Properties predicted by machine learning for possibly hypothetical materials (not first-principles results)

ML-r2SCAN+rVV10 with HSE06 band edges gives Cmcm CaSO4(100) on P21/c CaTiSiO5(100) a valence band offset (CaSO4 relative to CaTiSiO5) of -0.20 eV.

ML-r2SCAN+rVV10 with HSE06 band edges predicts that the ZnIn2Te4(100)/Sr2ZnN2(001) heterojunction has a valence band offset (ZnIn2Te4 relative to Sr2ZnN2) of -0.73 eV.

ML-r2SCAN+rVV10 with HSE06 band edges predicts that the Ca2SiO4(010)/YScO3(001) heterojunction has a valence band offset (Ca2SiO4 relative to YScO3) of -0.78 eV.

ML-r2SCAN+rVV10 with HSE06 band edges predicts that F-43m ZnSe(110) on Pnma SrCaSi(100) has a valence band offset (ZnSe relative to SrCaSi) of -1.41 eV.